Surrogate-model predictions

ML-predicted HSE predicts that a Si atom occupying a Hf lattice site next to a Br atom occupying an O lattice site in hafnium dioxide (#29) has a binding energy of the complex (> 0 is attractive) for ($\mathrm{Br_{O}}$–$\mathrm{Si_{Hf}}$)$^{2-}$ formed from $\mathrm{Br_{O}}^{0}$ + $\mathrm{Si_{Hf}}^{2-}$ of 1.37 eV.
surrogate HSE predicts that a Li atom occupying a Zr lattice site next to a C atom occupying an O lattice site in m-zirconium oxide has a binding energy of the complex (> 0 is attractive) for Fermi level in the middle of the gap of 4.47 eV.
surrogate HSE predicts that vanadium in an interstitial position next to a B atom occupying a Ga lattice site in wurtzite gallium(III) nitride (#186) has a binding energy of the complex (> 0 is attractive) for ($\mathrm{B_{Ga}}$–$\mathrm{vanadium_{i}}$)$^{2+}$ formed from $\mathrm{B_{Ga}}^{0}$ + $\mathrm{vanadium_{i}}^{2+}$ of 1.22 eV.
surrogate HSE predicts that a Lu atom occupying a B lattice site next to a Ge atom occupying a B lattice site in h-boron nitride has a binding energy of the complex (> 0 is attractive) for ($\mathrm{Ge_{B}}$–$\mathrm{Lu_{B}}$)$^{1-}$ formed from $\mathrm{Ge_{B}}^{1-}$ + $\mathrm{Lu_{B}}^{0}$ of 0.66 eV.
surrogate HSE gives Pt on Si's site next to interstitial Si in diamond cubic Si (Fd-3m) a binding energy of the complex (> 0 is attractive) for ($\mathrm{Pt_{Si}}$–$\mathrm{Si_{i}}$)$^{0}$ formed from $\mathrm{Pt_{Si}}^{0}$ + $\mathrm{Si_{i}}^{0}$ of 2.51 eV.
ML-estimated HSE predicts that a Fe atom occupying an Al lattice site next to an As atom occupying a N lattice site in wurtzite aluminium nitride has a binding energy of the complex (> 0 is attractive) for neutral pair from neutral constituents of 0.54 eV.
ML-HSE predicts that Na in an interstitial position next to a Lu atom occupying a Si lattice site in zircon-type hafnium orthosilicate has a binding energy of the complex (> 0 is attractive) for neutral pair from neutral constituents of 6.44 eV.
ML-estimated HSE predicts that Ag on Zn's site next to Ge on Zn's site in InGaZnO4 (P2/m) (an ordered alloy) has a binding energy of the complex (> 0 is attractive) for ($\mathrm{Ag_{Zn}}$–$\mathrm{Ge_{Zn}}$)$^{1+}$ formed from $\mathrm{Ag_{Zn}}^{1-}$ + $\mathrm{Ge_{Zn}}^{2+}$ of 0.79 eV.
surrogate HSE gives C in an interstitial position next to a substitutional O dopant in diamond-cubic germanium a binding energy of the complex (> 0 is attractive) for ($\mathrm{O_{Ge}}$–$\mathrm{C_{i}}$)$^{1+}$ formed from $\mathrm{O_{Ge}}^{1+}$ + $\mathrm{C_{i}}^{0}$ of 2.39 eV.
ML-predicted HSE predicts that a Sn atom occupying an In lattice site next to a Hf atom occupying a Ga lattice site in CuAu-I ordered InGaAs$_{2}$ (alloy in an ordered configuration) has a binding energy of the complex (> 0 is attractive) for ($\mathrm{Hf_{Ga}}$–$\mathrm{Sn_{In}}$)$^{2+}$ formed from $\mathrm{Hf_{Ga}}^{1+}$ + $\mathrm{Sn_{In}}^{1+}$ of -0.25 eV.
surrogate HSE gives a Pt atom occupying a Si lattice site next to an As atom occupying a Si lattice site in 4H-carborundum a binding energy of the complex (> 0 is attractive) for neutral pair from neutral constituents of 2.17 eV.
surrogate HSE gives an Y atom occupying a Zr lattice site next to a N atom occupying an O lattice site in hafnium zirconate (#7) (alloy in an ordered configuration) a binding energy of the complex (> 0 is attractive) for ($\mathrm{N_{O}}$–$\mathrm{Y_{Zr}}$)$^{0}$ formed from $\mathrm{N_{O}}^{1+}$ + $\mathrm{Y_{Zr}}^{1-}$ of 0.23 eV.
surrogate HSE predicts that H in an interstitial position next to a Ga atom occupying an O lattice site in sinoite (disilicon dinitride oxide) has a binding energy of the complex (> 0 is attractive) for Fermi level at the valence band maximum of -1.15 eV.
ML-estimated HSE predicts that a Zn atom occupying a Si lattice site next to a Ge atom occupying a Si lattice site in alpha-quartz silicon dioxide (#154) has a binding energy of the complex (> 0 is attractive) for neutral pair from neutral constituents of 0.26 eV.
ML-predicted HSE gives In on Zn's site next to Si on O's site in wurtzite ZnO (P63mc) a binding energy of the complex (> 0 is attractive) for ($\mathrm{In_{Zn}}$–$\mathrm{Si_{O}}$)$^{5+}$ formed from $\mathrm{In_{Zn}}^{1+}$ + $\mathrm{Si_{O}}^{4+}$ of -1.36 eV.
surrogate HSE gives Li in an interstitial position next to Li in an interstitial position in diamond (carbon) a binding energy of the complex (> 0 is attractive) for ($\mathrm{Li_{i}}$–$\mathrm{Li_{i}}$)$^{0}$ formed from $\mathrm{Li_{i}}^{0}$ + $\mathrm{Li_{i}}^{0}$ of 3.14 eV.